Surrogate-model predictions

{"compound": "LaZn (100) (Pm-3m)/ZrPtGe (100) (Pnma) interface", "method": "ML-estimated r²SCAN+rVV10", "work of separation [J/m²]": 3.1}
{"compound": "RuO2 (101) (P42/mnm)/Sb (0001) (R-3m) interface", "method": "ML-estimated r²SCAN+rVV10", "work of separation [J/m²]": 0.7}
{"compound": "P6/mmm YCo5(10-10) on P-3m1 SnSe2(0001)", "method": "ML-estimated r²SCAN+rVV10", "remark": "this method failed a lab check: work of separation", "work of separation [J/m²]": 2.8}
{"compound": "MgAu (110) (Pm-3m)/YPtSb (100) (F-43m) interface", "method": "ML-estimated r²SCAN+rVV10", "remark": "this method failed a lab check: work of separation", "work of separation [J/m²]": 1.6}
{"compound": "PbTi3O7 (001) (P21/m)/InGaN2 (110) (Pmc21) [wurtzite (10-10)] interface", "method": "ML-estimated r²SCAN+rVV10", "work of separation [J/m²]": 1.3}
{"compound": "RuB2 (110) (Pmmn)/Al (110) (Fm-3m) interface", "method": "ML-estimated r²SCAN+rVV10", "work of separation [J/m²]": 2.8}
{"compound": "Al (111) (Fm-3m)/InF3 (10-14) (R-3c) interface", "method": "ML-estimated r²SCAN+rVV10", "remark": "this method failed a lab check: work of separation", "work of separation [J/m²]": 1.6}
{"compound": "Cmcm VB(010) on I41/amd Mo2N(100)", "method": "ML-estimated r²SCAN+rVV10", "work of separation [J/m²]": 5}
{"compound": "Co (111) (Fm-3m)/SrMg2Sb2 (0001) (P-3m1) interface", "method": "ML-estimated r²SCAN+rVV10", "remark": "this method failed a lab check: work of separation", "work of separation [J/m²]": 1.6}
{"compound": "TaSi2 (0001) (P6422)/Ge2Sb2Te5 (0001) (P-3m1) interface", "method": "ML-estimated r²SCAN+rVV10", "remark": "this method failed a lab check: work of separation", "work of separation [J/m²]": 1}
{"compound": "Sn (110) (I41/amd)/CsF (110) (Fm-3m) interface", "method": "ML-estimated r²SCAN+rVV10", "remark": "this method failed a lab check: work of separation", "work of separation [J/m²]": 0.4}
{"compound": "YSi2 (103) (I41/amd)/SiS2 (110) (Ibam) interface", "method": "ML-estimated r²SCAN+rVV10", "remark": "this method failed a lab check: work of separation", "work of separation [J/m²]": 0.3}
{"compound": "P-6m2 WC(10-10) on Pm-3m YbHg(110)", "method": "ML-estimated r²SCAN+rVV10", "work of separation [J/m²]": 2.5}
{"compound": "YSi2 (001) (I41/amd)/CoSi (100) (P213) interface", "method": "ML-estimated r²SCAN+rVV10", "work of separation [J/m²]": 2.6}
{"compound": "YB6 (111) (Pm-3m)/Ba3V2O8 (0001) (R-3m) interface", "method": "ML-estimated r²SCAN+rVV10", "remark": "this method failed a lab check: work of separation", "work of separation [J/m²]": 0.9}
{"compound": "R-3 TiNb3O6(10-11) on Fm-3m NaCl(110)", "method": "ML-estimated r²SCAN+rVV10", "work of separation [J/m²]": 0.8}